formula & symmetry & case & theory & remark & result \\
\hline
Rh$_{5}$AlGe & No. 123 & (110)-oriented surface & ML-r2SCAN meta-GGA & - & surface energy 2.00 J/m2 \\
Li$_{6}$Ga$_{10}$Fe$_{12}$Sn$_{15}$ & No. 156 & - & ML-PBEsol+SOC & - & resistivity at 300 K 90 μΩ cm \\
Fe$_{5}$Al$_{2}$S & No. 129 & - & ML-r2SCAN meta-GGA & - & formation energy -0.20 eV/atom \\
Mn$_{2}$MoSi$_{3}$ & No. 129 & - & ML-r2SCAN meta-GGA & - & bulk modulus 196 GPa \\
TiN(001) on MgWO4(010) (wolframite structure) & - & - & ML-r2SCAN+rVV10 & this method failed a lab check & work of separation 0.81 J/m² \\
Be2GeO4 & P21/c & - & ML-r2SCAN meta-GGA & - & electronic permittivity 3.02 \\
SrZnSnBi & No. 139 & (101)-oriented surface & ML-r2SCAN meta-GGA & - & surface energy 0.44 J/m2 \\
AgNbO$_{3}$/Ba$_{x}$Pb$_{1-x}$TiO$_{3}$ (x = 0.5), coherently strained to (001)-oriented NdScO$_{3}$ & - & - & an ML model of a dielectric-dependent hybrid+SOC & this method failed a lab check & hole barrier from the first layer into the second 0.00 eV \\
Zr$_{6}$C$_{4}$Pb & No. 63 & neutral Vac$_\text{Pb}$, Pb-rich & ML-r2SCAN meta-GGA & - & formation energy 2.01 eV \\
1L SnS$_{2}$ on a VN(100) electrode & - & - & ML-r2SCAN+rVV10 & - & unrelaxed work of separation 0.86 J/m² \\
Se$_{0.49}$Ge$_{0.35}$Te$_{0.16}$ glass & - & - & ML-r2SCAN+D3 & a learned potential made the glass & formation energy -0.12 eV/atom \\
LaGaOS$_{2}$ & No. 29 & - & ML-r2SCAN meta-GGA & - & static dielectric constant 14.4 \\
La$_{2}$MgIn$_{3}$Ga$_{4}$ & No. 115 & - & ML-r2SCAN meta-GGA & - & formation energy -0.48 eV/atom \\
Ce$_{4}$Ni$_{6}$As$_{3}$Se$_{9}$ & No. 156 & (11$\bar{2}$0)-oriented surface & ML-RPBE & - & adsorption energy of O by RPBE -0.43 eV \\
Fe$_{2}$In$_{3}$ & No. 12 & (31$\bar{1}$)-oriented surface & ML-r2SCAN meta-GGA & - & work function 4.21 eV \\
Bi2CaGeO6 & R-3 & (10-10) surface & ML-r2SCAN meta-GGA & - & ionization potential 5.20 eV \\